Neural-network predictions (not first-principles results).

[ML-DFT (r2SCAN)] monoclinic V2NpKO8 (110) (C2/m): ionization energy = 6.46 eV
[ML-hybrid DFT (HSE06)] monoclinic FeCoLi4S4 (Pm), point defect S_Co (remark: further charges may be stable): trap level Et − Ev (0/−1) = 1.27 eV
[ML-r2SCAN+rVV10] non-crystalline silicon-carbon-nitrogen (26 at.% Si, 46 at.% C and 28 at.% N, ρ = 2.550 g/cm³) (remark: a learned potential made the glass): formation energy = -0.14 eV per atom
[ML-r2SCAN+rVV10 with HSE06 band edges] monolayer PdSe2 on Os(0001) (remark: this method failed a lab check): Schottky barrier height for electrons = 1.10 eV
[ML-r2SCAN with hybrid band edges] a-Zr0.8Rh0.2O1.9 in contact with Ge (remark: a learned potential made the glass; this method failed a lab check): electron injection barrier = 1.71 eV
[ML-DFT (r2SCAN)] MgSc3Ti9N14 (R3): modulus of rigidity = 189 GPa
[ML-DFT (r2SCAN)] non-crystalline Si0.6Ta0.27Sc0.08Ti0.05O2.1 (remark: a learned potential made the glass): formation energy = -2.98 eV per atom
[ML-r2SCAN+rVV10] non-crystalline SiNH (atomic ratio Si:N:H = 36:12:52, ρ = 2.353 g/cm³) (remark: a learned potential made the glass): Young's modulus = 109 GPa
[ML-r2SCAN+rVV10] SrZrN2(10-14) (R-3m) on top of ZnS(110) (F-43m) (remark: this method failed a lab check): work of separation = 0.89 J/m^2
[ML-BEEF-vdW, on RPBE's structures] monoclinic BiZr2 (001) (C2/m): E_ads(Cl) from BEEF-vdW = -2.32 eV
[ML-hybrid DFT (HSE06)] trigonal Al3Ba3SbSi2O14 (P3), point defect C_Sb (remark: further charges may be stable): trap level Et − Ev (0/−1) = 1.96 eV
[ML-hybrid DFT (HSE06)] monoclinic BaCu2SnS4 (barium copper tin sulfide) (C2): predicted energy band gap = 1.88 eV
[ML-DFT (r2SCAN)] PtGe2–ZnO(10-10) interface: specific interface energy γi = 1.05 J/m^2
[ML-r2SCAN+rVV10] monoclinic Ga4In2O9 (P2/c): ΔHf = -2.05 eV per atom
[ML-hybrid DFT (HSE06)] tetragonal Sr5Te4S (I4/mmm): predicted energy band gap = 2.41 eV
[an ML model of a dielectric-dependent hybrid + SOC] β-In0.5Ga1.5O3–β-AlGaO3 heterointerface, strained to β-Al0.5In0.25Ga1.25O3 (001) (remark: this method failed a lab check): barrier height for electrons going from β-In0.5Ga1.5O3 to β-AlGaO3 = 1.17 eV
[ML-r2SCAN with HSE06's shift] non-crystalline Te0.43Ge0.21Se0.2Sb0.16 (remark: a learned potential made the glass; this method failed a lab check): predicted optical gap E_opt from Tauc extrapolation = 0.79 eV
[ML-r2SCAN with HSE06 band edges] triclinic Ga3ZnON3 (P1), point defect Al_Zn (remark: further charges may be stable): trap level Et − Ev (+1/0) = 2.60 eV
[ML-DFT (r2SCAN)] orthorhombic Zn9Ni2Ca3 (Immm): ΔHf = -0.24 eV per atom
[ML-DFT (r2SCAN)] K2Zr4O9 (C2/m), at 300 K: lattice thermal conductivity κ_pure of isotopically pure material = 2.75 W/m-K
[ML-DFT (r2SCAN)] orthorhombic ZnTiHfN (Cmcm), point defect v_Zn^×, Zn-rich: defect formation enthalpy ΔHf = 2.11 eV
[ML-r2SCAN+rVV10] non-crystalline Se0.7In0.25Sb0.05 (remark: a learned potential made the glass): formation energy = -0.35 eV per atom
[ML-DFT (r2SCAN)] trigonal Y2NBr2 (P-3m1): Drude plasma frequency = 2.92 eV
[ML-r2SCAN+rVV10] WSi2(110)/monolayer ZrSe2 junction: work of adhesion W_adh for rigid separation = 0.95 J/m^2
[ML-DFT (r2SCAN)] non-crystalline silicon tantalum boron oxynitride (Si0.56Ta0.29B0.15O1.718N0.234) (remark: a learned potential made the glass): static dielectric constant = 7.00
[ML-DFT (r2SCAN)] CaZn3S4 (I-42m): static dielectric constant κ = 8.9
[ML-DFT (r2SCAN)] Mo alloyed with K (T = 750 K): GB segregation free energy = -2.26 eV
[ML-r2SCAN+rVV10] monoclinic GeNbSbO5 (P21/c): ΔHf = -2.05 eV per atom
[ML-r2SCAN+rVV10] rhombohedral GdNd3K4Se6S2 (R-3m) (remark: without LO-TO splitting): ω_max(Γ) = 241 cm^-1
[ML-DFT (r2SCAN)] orthorhombic Ti6ThN2 (P21212), point defect v_N^×, N-rich: defect formation enthalpy ΔHf = 4.45 eV
[ML-DFT (r2SCAN)] tetragonal Ni4LaS2 (P42/mnm): predicted energy band gap = 0.00 eV
[ML-DFT (r2SCAN)] tetragonal Pt4V5 (110) (P41212): WF = 4.41 eV